Estimated by a model fitted to DFT

According to ML-estimated r²SCAN+rVV10, ReO3-type ScF3(100) with a CuAu-type NbIr(100) overlayer (remark: this method failed a lab check: work of separation) has an ideal work of separation of 1.1 J m-2. According to ML-estimated r²SCAN+rVV10, P63/mcm Ta5N6(0001) on P63/mmc Ta4AlC3(0001) has an ideal work of separation of 2.6 J m-2. According to ML-estimated r²SCAN+rVV10, tetragonal Mo5Si3(110) with a monoclinic NbSb2(10-1) overlayer has an ideal work of separation of 2.1 J m-2. At the ML-estimated r²SCAN+rVV10 level, tetragonal CuAlS2(101) with a hexagonal C(0001) overlayer (remark: this method failed a lab check: work of separation) shows an ideal work of separation of 0.3 J m-2. At the ML-estimated r²SCAN+rVV10 level, cubic NbO(100) with an orthorhombic RuB2(001) overlayer shows an ideal work of separation of 4.4 J m-2. At the ML-estimated r²SCAN+rVV10 level, Pmmn Cu3Sn(100) on Fm-3m LaMg3(110) shows an ideal work of separation of 2.1 J m-2. According to ML-estimated r²SCAN+rVV10, hexagonal SrAgP(0001) with a cubic HfRu(100) overlayer (remark: this method failed a lab check: work of separation) has an ideal work of separation of 2.6 J m-2. At the ML-estimated r²SCAN+rVV10 level, monoclinic Ba2Bi2O5(10-1) with a hexagonal Hf(10-11) overlayer (remark: this method failed a lab check: work of separation) shows an ideal work of separation of 2.9 J m-2. At the ML-estimated r²SCAN+rVV10 level, rhombohedral Ni3Se2(10-11) with a cubic Ir3Ge7(100) overlayer shows an ideal work of separation of 1.7 J m-2. According to ML-estimated r²SCAN+rVV10, hexagonal Zr5Al3C(10-10) with a GdFeO3-type SrRuO3(010) overlayer has an ideal work of separation of 4.4 J m-2. At the ML-estimated r²SCAN+rVV10 level, half-Heusler NbFeSb(110) with a rutile-type IrO2(101) overlayer (remark: this method failed a lab check: work of separation) shows an ideal work of separation of 3.5 J m-2. At the ML-estimated r²SCAN+rVV10 level, orthorhombic Sr2Si(100) with an orthorhombic HfSi(001) overlayer (remark: this method failed a lab check: work of separation) shows an ideal work of separation of 1.2 J m-2. According to ML-estimated r²SCAN+rVV10, the interface between Ce(001) and ZrC(001) (remark: this method has passed no lab check, and failed one on pairs that react) has an ideal work of separation of 2.3 J m-2. At the ML-estimated r²SCAN+rVV10 level, half-Heusler NdPdBi(110) with a tetragonal Nb5Si3(100) overlayer (remark: this method failed a lab check: work of separation) shows an ideal work of separation of 2.4 J m-2. According to ML-estimated r²SCAN+rVV10, tetragonal MgF2(100) with an orthorhombic Na2PtO2(010) overlayer has an ideal work of separation of 1 J m-2. At the ML-estimated r²SCAN+rVV10 level, orthorhombic AlGaN2(100) [wurtzite (11-20)] with a body-centered cubic Ra(100) overlayer (remark: this method failed a lab check: work of separation) shows an ideal work of separation of 1.3 J m-2. At the ML-estimated r²SCAN+rVV10 level, rhombohedral RbIO3(11-20) with a tetragonal NbTe4(100) overlayer (remark: this method failed a lab check: work of separation) shows an ideal work of separation of 0.3 J m-2. According to ML-estimated r²SCAN+rVV10, Cmcm VB(111) on P42/mnm RuIn3(101) (remark: this method failed a lab check: work of separation) has an ideal work of separation of 2.8 J m-2. At the ML-estimated r²SCAN+rVV10 level, wolframite-type ZnWO4(010) with an orthorhombic Ca2Si(001) overlayer shows an ideal work of separation of 1.3 J m-2. At the ML-estimated r²SCAN+rVV10 level, Pnma Pt2Ge3(100) on P63/mmc Lu(10-11) shows an ideal work of separation of 4.1 J m-2. At the ML-estimated r²SCAN+rVV10 level, hexagonal PtSn(10-11) with a hexagonal Cr2AlC(10-10) overlayer shows an ideal work of separation of 2.2 J m-2. According to ML-estimated r²SCAN+rVV10, B2 SmRh(110) with a face-centered cubic Pd(111) overlayer has an ideal work of separation of 3.6 J m-2. At the ML-estimated r²SCAN+rVV10 level, body-centered cubic Na(110) with a hexagonal AuSn(10-11) overlayer shows an ideal work of separation of 1.5 J m-2. According to ML-estimated r²SCAN+rVV10, Pm-3m ScF3(110) on I4/mmm Bi2O2Te(103) has an ideal work of separation of 0.5 J m-2.